ML-HSE06 predicts that Ba2ScGeAu2Se6 (space group P-1) has an estimated electronic band gap of 1.15 eV.
ML-HSE06 gives BaAg2TiO4 (space group C2/c) an estimated electronic band gap of 3.15 eV.
ML-PBE0 gives RbKEr4Ta2W4O24 (space group P21) (remark: 4f levels left out) an estimated electronic band gap of 5.57 eV.
ML-HSE06 gives Gd2FeP3 (space group Immm) an estimated electronic band gap of 0.00 eV.
ML-GW (G0W0 from r²SCAN) predicts that Sc3O5 (space group P1) has an estimated electronic band gap of 5.55 eV.
ML-GW (G0W0 from r²SCAN) predicts that N2S7 (space group P-1) has an estimated electronic band gap of 3.12 eV.
ML-HSE06 predicts that Cu3Pd4O12 (space group Im-3) has an estimated electronic band gap of 0.00 eV.
ML-GW (G0W0 from HSE06) predicts that Na3CuNb2Ho2O12 (space group P42/n) (remark: 4f levels left out) has an estimated electronic band gap of 2.38 eV.